# Learned estimates of DFT results for known or invented materials

- interface of SrZrO3 with PbZr0.5Sn0.5O3 on a (001) La0.5Bi0.5Al0.5Sc0.5O3 substrate: an ML model of a dielectric-dependent hybrid + spin-orbit coupling (remark: this method failed a lab check) electron barrier from the first layer into the second -1.51 eV
- interface of β-(Al0.25Ga0.75)2O3 with β-Al0.25In0.25Ga1.5O3 on a (−201) β-AlGaO3 substrate: an ML model of a dielectric-dependent hybrid + spin-orbit coupling (remark: this method failed a lab check) electron barrier from the first layer into the second -0.31 eV
- β-Al0.5In0.5GaO3/β-In0.5Ga1.5O3 on β-Al0.75In0.5Ga0.75O3(010): an ML model of a dielectric-dependent hybrid + spin-orbit coupling (remark: this method failed a lab check) electron barrier from the first layer into the second -0.37 eV
- β-Al0.25Ga1.75O3/β-Al1.25In0.25Ga0.5O3 on β-AlIn0.25Ga0.75O3(001): an ML model of a dielectric-dependent hybrid + spin-orbit coupling (remark: this method failed a lab check) electron barrier from the first layer into the second 0.46 eV
- interface of β-(Al0.375Ga0.625)2O3 with β-AlGaO3 on a (010) β-Al0.5In0.25Ga1.25O3 substrate: an ML model of a dielectric-dependent hybrid + spin-orbit coupling (remark: this method failed a lab check) electron barrier from the first layer into the second 0.31 eV
- interface of NaTa0.5Sb0.5O3 with LaInO3 on a (001) SrHfO3 substrate: an ML model of a dielectric-dependent hybrid + spin-orbit coupling (remark: this method failed a lab check) electron barrier from the first layer into the second 0.88 eV
- LaInO3/KNbO3 on LSAT(001): an ML model of a dielectric-dependent hybrid + spin-orbit coupling (remark: this method failed a lab check) electron barrier from the first layer into the second -2.36 eV
- interface of AgSbO3 with KTa0.5Sb0.5O3 on a (001) PbZr0.5Ge0.5O3 substrate: an ML model of a dielectric-dependent hybrid + spin-orbit coupling (remark: this method failed a lab check) electron barrier from the first layer into the second 2.87 eV